Rough figures, taken from calculations and perturbed at random

approximate HSE06 gives substitutional Nb on the Zr site with Ge occupying one Zr site as its nearest neighbour in monoclinic ZrO2 (space group P21/c) a transition level above valence band (+2/+1) of 0.05 eV.

approximate HSE06 gives the Ag_Zn-V_S complex in zinc-blende ZnS a +1/-1 thermodynamic level (from VBM) of 1.64 eV.

approximate HSE06 gives Sb vacancy in zinc-blende GaSb (remark: v_Sb(-1) can rearrange into a lower defect; v_Sb can rearrange into a lower defect) a transition level above valence band (+1/-1) of 0.79 eV.

approximate HSE06 gives a nearest-neighbor pair of Li at a Ga site and As in place of one N atom in wurtzite GaN (space group P63mc) (remark: As_N–Li_Ga can rearrange into a lower defect) a -1/-2 level relative to the VBM of 1.67 eV.